Estimated by a model fitted to DFT

{"compound": "tetragonal Ba₃TiS₅(001) covered by cubic Laves phase PrMg₂(100)", "method": "ML-r2SCAN+rVV10", "remark": "this method failed a lab check: work of separation", "interface separation energy [J/m^2]": 1.05}
{"compound": "Ni(001)/MoO₂(1̄01) (tugarinovite structure)", "method": "ML-r2SCAN+rVV10", "remark": "this method has passed no lab check, and failed one on pairs that react", "work of interfacial separation per unit area [J/m^2]": 2.15}
{"compound": "rhombohedral RbHoS₂(101̄4) covered by orthorhombic Sr₂Nb₂O₇(010)", "method": "ML-r2SCAN+rVV10", "interface separation energy [J/m^2]": 0.73}
{"compound": "tetragonal CuAl₂(110) covered by monoclinic Pt₃Si(111̄)", "method": "ML-r2SCAN+rVV10", "interface separation energy [J/m^2]": 3.78}
{"compound": "tetragonal ZnGa₂Te₄(100) covered by hexagonal MoN(101̄0)", "method": "ML-r2SCAN+rVV10", "remark": "this method failed a lab check: work of separation", "interface separation energy [J/m^2]": 0.97}
{"compound": "I4/mcm V5Si3(110) on Pa-3 MgSe2(110)", "method": "ML-r2SCAN+rVV10", "remark": "this method failed a lab check: work of separation", "interface separation energy [J/m^2]": 2.78}
{"compound": "Fm-3m GeTe(111) on R-3c IrF3(0001)", "method": "ML-r2SCAN+rVV10", "interface separation energy [J/m^2]": 1.24}
{"compound": "cubic Ca₃SnO(110) covered by cubic Ta₃Al₂C(110)", "method": "ML-r2SCAN+rVV10", "remark": "this method failed a lab check: work of separation", "interface separation energy [J/m^2]": 1.94}
{"compound": "CaF2-type NiSi₂(111) covered by cubic YH₂(110)", "method": "ML-r2SCAN+rVV10", "interface separation energy [J/m^2]": 1.97}
{"compound": "rhombohedral Sb₂Te₂Se(0001) covered by rhombohedral KLaO₂(0001)", "method": "ML-r2SCAN+rVV10", "interface separation energy [J/m^2]": 0.3}
{"compound": "tetragonal Cu₂S(100) covered by hexagonal YSi₂(101̄1)", "method": "ML-r2SCAN+rVV10", "remark": "this method failed a lab check: work of separation", "interface separation energy [J/m^2]": 1.22}
{"compound": "tetragonal AgTcO₄(001) covered by cubic ZrB₁₂(100)", "method": "ML-r2SCAN+rVV10", "remark": "this method failed a lab check: work of separation", "interface separation energy [J/m^2]": 2.28}